Estimated by a model fitted to DFT

{"compound": "anatase TiO2", "space_group": "I41/amd", "system": "F_O–Be_Ti complex", "method": "ML-HSE06", "association energy for Be_Ti^{0} + F_O^{+} → (Be_Ti-F_O)^{+} (energy cost of separating the pair) [eV]": 0.44}
{"compound": "tetragonal TiSrO3", "system": "W_i migration, charge state +2", "method": "ML-predicted r2SCAN", "migration barrier [eV]": 2.01}
{"compound": "α-quartz SiO2", "space_group": "P3221", "system": "Zn_Si–Y_Si complex", "method": "ML-estimated HSE06", "association energy for neutral defects (energy cost of separating the pair) [eV]": 2.06}
{"compound": "monoclinic ZrO2", "space_group": "P21/c", "system": "Be_Zr–Al_Zr complex", "method": "estimated HSE06", "association energy for Al_Zr^{0} + Be_Zr^{+} → (Al_Zr-Be_Zr)^{+} (energy cost of separating the pair) [eV]": 1.34}
{"compound": "zinc-blende ZnS", "space_group": "F-43m", "system": "interstitial Cr next to interstitial Fe", "method": "estimated HSE06", "remark": "shallow levels aren't counted", "acceptor ionization energy (0/−) [eV]": 3.31}
{"compound": "2H-WSe2", "space_group": "P63/mmc", "system": "Be on W's site next to P on Se's site", "method": "surrogate HSE06", "remark": "shallow levels aren't counted", "double acceptor level (−/2−) below E_c [eV]": 0.47}
{"compound": "zinc-blende SiGe", "system": "W_Ge–Bi_Ge complex, ordered alloy", "method": "estimated HSE06", "remark": "shallow levels aren't counted", "donor level (+/0) above E_v [eV]": 1.03}
{"compound": "4H-SiC", "system": "Ru_Si–C_Si complex", "method": "ML-predicted HSE06", "remark": "shallow levels aren't counted", "double donor level (2+/+) above E_v [eV]": 0.89}
{"compound": "2H-MoS2", "space_group": "P63/mmc", "system": "Va_Mo–Nb_Mo complex", "method": "ML-estimated HSE06", "remark": "shallow levels aren't counted", "acceptor ionization energy (0/−) [eV]": 0.13}
{"compound": "cubic AlAs", "system": "Li_i–Mo_Al complex", "method": "surrogate HSE06", "association energy for Mo_Al^{0} + Li_i^{+} → (Mo_Al-Li_i)^{+} (energy cost of separating the pair) [eV]": 0.23}
{"compound": "zinc-blende GaAs", "space_group": "F-43m", "system": "W on Ga's site next to interstitial Ga", "method": "surrogate HSE06", "association energy for Fermi level at the valence band maximum (energy cost of separating the pair) [eV]": -0.85}
{"compound": "Si2N2O", "space_group": "Cmc21", "system": "Cr_i–P_Si complex", "method": "surrogate HSE06", "remark": "shallow levels aren't counted", "transition level (+/−) above E_v [eV]": 4.08}